Crystal	Method	Remark	Work of separation [J/m²]
VN(100) deposited on Si2N2O(100), coincidence cell 2	ML-r²SCAN+rVV10	this method failed a lab check	2.0
BaI2(101) deposited on rhombohedral LaAlO3(0001)	ML-r²SCAN+rVV10	this method failed a lab check	0.6
TiTe2(0001) deposited on ferroelectric orthorhombic HfO2(110)	ML-r²SCAN+rVV10	this method failed a lab check	0.5
NiPS3(001) deposited on ZnCl2(110)	ML-r²SCAN+rVV10	this method failed a lab check	0.2
Mo5Si3(110) deposited on AlN(0001) (P63/mmc)	ML-r²SCAN+rVV10	this method failed a lab check	1.5
PdSi(101) deposited on AlInN2(010) [wurtzite (10-10)]	ML-r²SCAN+rVV10	this method failed a lab check	2.4
La2O2Se(0001) deposited on AlNbO4(110), coincidence cell 2	ML-r²SCAN+rVV10	this method failed a lab check	1.3
hexagonal YSi2(11-20) deposited on Cu6Sn5(001)	ML-r²SCAN+rVV10	this method failed a lab check	1.7